Estimates for ideal, clean interfaces

When P63/mmc AuSn(0001) on Pnma BaCu2Se2(101) is calculated with estimated r2SCAN+rVV10 (remark: this method failed a lab check: work of separation), the interface separation energy is 1.29 J/m2.

We ran estimated r2SCAN+rVV10 on a film of TiC(100) on CsF(100) (remark: this method failed a lab check: work of separation) and found that its interface separation energy is 0.48 J/m2.

When Pm-3m NdHg(110) on P-3m1 Co2AlSi2(0001) is calculated with estimated r2SCAN+rVV10, the interface separation energy is 2.47 J/m2.

We ran estimated r2SCAN+rVV10 on a film of TbHg(111) on 6H SiC(0001)A (remark: this method failed a lab check: work of separation) and found that its interface separation energy is 3.62 J/m2.

We ran estimated r2SCAN+rVV10 on a film of Hf(0001) on Sr2TiO4(001) (remark: this method failed a lab check: work of separation) and found that its interface separation energy is 1.58 J/m2.

We ran estimated r2SCAN+rVV10 on a film of MoO3(100) on GeSe(001) and found that its interface separation energy is 0.26 J/m2.

When P41212 TeO2(100) on I-42d CuBSe2(110) is calculated with estimated r2SCAN+rVV10, the interface separation energy is 0.36 J/m2.

When P63/mmc Ti2GaC(10-10) on P63/mmc V2GaC(10-10) is calculated with estimated r2SCAN+rVV10, the interface separation energy is 4.78 J/m2.

When Sr(001) bonded to C(001) (diamond structure) is calculated with estimated r2SCAN+rVV10 (remark: this method failed its lab check), the work of interfacial separation per unit area is 1.79 J/m2.

We ran estimated r2SCAN+rVV10 on a film of LaRh2(110) on PtCoO2(0001) and found that its interface separation energy is 4.83 J/m2.

We ran estimated r2SCAN+rVV10 on a film of Ta2AlC(0001) on AuZn(110) and found that its interface separation energy is 4.02 J/m2.

When a film of NiSi(001) on LaPb3(110) is calculated with estimated r2SCAN+rVV10, the interface separation energy is 2.11 J/m2.

We ran estimated r2SCAN+rVV10 on a film of Zr5Te4(110) on TaC(100) and found that its interface separation energy is 1.28 J/m2.

When a film of cubic ZrO2(110) on K3AuO(110) is calculated with estimated r2SCAN+rVV10, the interface separation energy is 0.72 J/m2.

We ran estimated r2SCAN+rVV10 on a film of ScAs(100) on Cd(0001) and found that its interface separation energy is 0.79 J/m2.

When a film of Lu(0001) on CoB(001) is calculated with estimated r2SCAN+rVV10, the interface separation energy is 4.45 J/m2.

We ran estimated r2SCAN+rVV10 on a film of NbGe2(0001) on P(010) (remark: this method failed a lab check: work of separation) and found that its interface separation energy is 1.06 J/m2.

When a film of IrO2(101) on NbAs(001) is calculated with estimated r2SCAN+rVV10, the interface separation energy is 4.9 J/m2.

When a film of Ta3Al2C(100) on NiMnSb(110) is calculated with estimated r2SCAN+rVV10, the interface separation energy is 3.04 J/m2.

We ran estimated r2SCAN+rVV10 on a film of HfW2(100) on IrO2(100) and found that its interface separation energy is 6.06 J/m2.

When P-3m1 SiTe2(0001) on Pm-3m Cu3Au(110) is calculated with estimated r2SCAN+rVV10, the interface separation energy is 1.44 J/m2.

When a film of YPo(100) on AgGaTe2(110) is calculated with estimated r2SCAN+rVV10 (remark: this method failed a lab check: work of separation), the interface separation energy is 0.85 J/m2.

We ran estimated r2SCAN+rVV10 on a film of YH2(110) on CaPtO3(110) (remark: this method failed a lab check: work of separation) and found that its interface separation energy is 4.8 J/m2.

We ran estimated r2SCAN+rVV10 on a film of LaPt2(110) on NaCl(110) (remark: this method failed a lab check: work of separation) and found that its interface separation energy is 0.93 J/m2.

When a film of TiSi2(010) [Fddd] on FeNi3(111) is calculated with estimated r2SCAN+rVV10, the interface separation energy is 4.15 J/m2.

When a film of YZn(110) on ZrSi2(021) is calculated with estimated r2SCAN+rVV10, the interface separation energy is 2.51 J/m2.

When a film of V2GaC(0001) on B6P(0001) is calculated with estimated r2SCAN+rVV10 (remark: this method failed a lab check: work of separation), the interface separation energy is 5.4 J/m2.

We ran estimated r2SCAN+rVV10 on a film of PdAs2(111) on VTc(111) and found that its interface separation energy is 4.19 J/m2.

When P4/mbm Hf3Ge2(110) on Ama2 Sr2SnS4(010) is calculated with estimated r2SCAN+rVV10 (remark: this method failed a lab check: work of separation), the interface separation energy is 2.14 J/m2.

When Pb(111) on LiF(001) (rock salt structure) is calculated with estimated r2SCAN+rVV10 (remark: this method failed a lab check: a work of adhesion's change between two substrates), the work of interfacial separation per unit area is 0.25 J/m2.

We ran estimated r2SCAN+rVV10 on a film of β-W(111) on SrIn2P2(0001) (remark: this method failed a lab check: work of separation) and found that its interface separation energy is 3.52 J/m2.

We ran estimated r2SCAN+rVV10 on P63/mmc Dy(10-10) on Pnma SrZnO2(001) (remark: this method failed a lab check: work of separation) and found that its interface separation energy is 2.6 J/m2.